Neural-network predictions for known or invented materials (not calculations)

When Rb2CaPaZnSe5 (space group #10) (temperature: 300) is calculated with ML-r2SCAN+rVV10, the average lattice thermal conductivity κL at 300 K without isotope scattering (Boltzmann transport equation, r2SCAN) is 1.44 W/m-K.
When AcNbO4 (space group Pnc2) (at 300 K) is calculated with ML-r²SCAN, the lattice thermal conductivity without isotope scattering is 2.84 W/m-K.
We ran ML-r2SCAN+rVV10 on LaGaTe3 (space group Pmn21) (at 300 K) and found that its lattice thermal conductivity without isotope scattering is 1.30 W/m-K.
When indium sulfide (InS) (space group #58) is calculated with ML-r2SCAN+rVV10, the average lattice thermal conductivity κL at 300 K without isotope scattering (Boltzmann transport equation, r2SCAN) is 6.4 W/m-K.
We ran ML-r2SCAN+U on PmMn(SeO3)2Cl (space group #2) (T = 300 K) and found that its lattice thermal conductivity without isotope scattering is 1.51 W/m-K.
When Na3CaFe2(PO4)3 (space group #4) (T = 300 K) is calculated with ML-r2SCAN+U, the lattice thermal conductivity without isotope scattering is 1.25 W/m-K.
We ran ML-r2SCAN+rVV10 on barium lanthanum aluminum telluride (Ba2LaAlTe5) (space group #36) (T = 300 K) and found that its lattice thermal conductivity without isotope scattering is 1.18 W/m-K.
We ran ML-r²SCAN on As2S6O23 (space group I41md) (at 300 K) and found that its lattice thermal conductivity without isotope scattering is 0.81 W/m-K.